Machine-learning estimates, not calculations

Formula & Theory & Remark & Work per unit area to separate the interface into two free surfaces [J m⁻²] \\
\hline
R-3m Bi(0001) on Fm-3m CoSi2(111) & surrogate r2SCAN+rVV10 & - & 0.75 \\
P21/m NbSe3(001) on Cmcm NaAlF4(010) & surrogate r2SCAN+rVV10 & this method failed a lab check: work of separation & 0.25 \\
hexagonal LiO(10$\bar{1}$0)/hexagonal AlN(10$\bar{1}$0) stack & surrogate r2SCAN+rVV10 & - & 1.24 \\
tetragonal TiAlN$_{2}$(001) [rock salt (100)]/orthorhombic RuSb$_{2}$(101) stack & surrogate r2SCAN+rVV10 & this method failed a lab check: work of separation & 1.84 \\
cubic LaNi$_{2}$(100)/cubic TbMg(100) stack & surrogate r2SCAN+rVV10 & - & 2.74 \\
cubic ZrRu(110)/orthorhombic WTe$_{2}$(001) stack & surrogate r2SCAN+rVV10 & - & 1.71 \\
hexagonal HfB$_{2}$(11$\bar{2}$0)/tetragonal CuGaSe$_{2}$(103) stack & surrogate r2SCAN+rVV10 & this method failed a lab check: work of separation & 1.93 \\
rhombohedral PdCoO$_{2}$(0001)/monoclinic HfZrO$_{4}$(10$\bar{2}$) [ferroelectric hafnia (210)] stack & surrogate r2SCAN+rVV10 & this method failed a lab check: work of separation & 2.21 \\